Properties predicted by machine learning for real and hypothetical materials

ML-r2SCAN run on film of ZrH on Si(111) finished: interface energy = -0.29 J/m²
ML-r2SCAN+rVV10 run on glassy Si0.57Li0.24Al0.15Ba0.04O1.53 (remark: a learned potential made the glass) finished: Young's modulus = 68 GPa